## CrS3 [P1], missing chromium atom, under the most favorable growth conditions for the defect
ML-r²SCAN with HSE06 band edges results
remark: further charges may be stable
defect formation energy E^f for a mid-gap Fermi level: 1.34 eV

## cubic ErNiSb(100)/emplectite BiCuS2(001) heterointerface
ML-r²SCAN+rVV10 with HSE06 band edges results
remark: 4f levels left out
valence-band offset (film minus the substrate): 1.11 eV